Values estimated by a neural network for real and hypothetical materials (not calculations):

When melt-quenched amorphous La0.43Sc0.4Si0.17O0.95N0.43 is calculated with ML-HSE06 (remark: a learned potential made the glass), the estimated gap with tail states is 3.66 eV.

We ran ML-HSE06 on melt-quenched amorphous Se46Sn29Sb25 (remark: a learned potential made the glass) and found that its estimated gap without tail states is 1.51 eV.

We ran ML-r2SCAN+D3 on melt-quenched amorphous S48Ge40As12 (remark: a learned potential made the glass) and found that its estimated gap without tail states is 1.69 eV.

We ran ML-r2SCAN+D3 on melt-quenched amorphous Te85Si15 (remark: a learned potential made the glass) and found that its estimated gap without tail states is 1.02 eV.

We ran ML-HSE06 on melt-quenched amorphous S61Se22Ga17 (remark: a learned potential made the glass) and found that its estimated gap without tail states is 2.11 eV.

When melt-quenched amorphous S31As23Ge21Te18Se7 is calculated with ML-r2SCAN+D3 (remark: a learned potential made the glass), the estimated gap without tail states is 1.47 eV.

When melt-quenched amorphous Ta2O5–Y2O3–SiO2–TiO2 (23.6 mol% Ta2O5, 19.3 mol% Y2O3, 34.3 mol% SiO2, 22.9 mol% TiO2) is calculated with ML-HSE06 (remark: a learned potential made the glass), the estimated gap with tail states is 4.62 eV.

We ran ML-r2SCAN+D3 on melt-quenched amorphous Se57Ga25Te18 (remark: a learned potential made the glass) and found that its estimated gap without tail states is 1.22 eV.

We ran ML-r2SCAN+D3 on melt-quenched amorphous Se63As24Si13 (remark: a learned potential made the glass) and found that its estimated gap without tail states is 1.95 eV.

We ran ML-HSE06 on amorphous Si62Mg38 oxide (remark: a learned potential made the glass) and found that its estimated gap with tail states is 5.47 eV.

When melt-quenched amorphous Al2O3–Y2O3–SiO2–Ta2O5 (32.2 mol% Al2O3, 19.8 mol% Y2O3, 34.7 mol% SiO2, 13.2 mol% Ta2O5) is calculated with ML-HSE06 (remark: a learned potential made the glass), the estimated gap with tail states is 5.27 eV.

We ran ML-r2SCAN on melt-quenched amorphous SiO2–SrO–MgO (52 mol% SiO2, 29 mol% SrO, 19 mol% MgO) (remark: a learned potential made the glass) and found that its estimated gap with tail states is 4.32 eV.